Cs4Be3O5 (C2/c) by ML-r2SCAN meta-GGA → estimated VBM–CBM gap 3.71 eV